Learned estimates of DFT results for real and hypothetical materials (not simulated directly).

With ML-r2SCAN+rVV10 and r2SCAN, we obtain for KPt₂Se₃ [R-3m, #166] an ω_LO,max of 233 cm^-1.